# Values estimated by a neural network for materials that may not exist

Task: estimate the ML-r²SCAN+rVV10 result for amorphous Si70N19C11 at 2.655 g/cm³ (remark: a learned potential made the glass).
Answer: energy of formation ΔE_f -0.12 eV atom⁻¹

Q: What does ML-r²SCAN+rVV10 give for a-Si₀.₄₄Y₀.₄₂Al₀.₁₄O₁.₀₁N₀.₄₇ (remark: a learned potential made the glass)?
A: The energy of formation ΔE_f is -2.76 eV atom⁻¹.

Q: What does ML-r²SCAN+rVV10 give for a-Fe₄₆Si₅₄ (at.%, ρ = 2.539 g/cm³) (remark: a learned potential made the glass)?
A: The energy of formation ΔE_f is 0.08 eV atom⁻¹.

Q: What does ML-r²SCAN+rVV10 give for amorphous In64Sn19Si17 oxide (remark: a learned potential made the glass)?
A: The energy of formation ΔE_f is -1.99 eV atom⁻¹.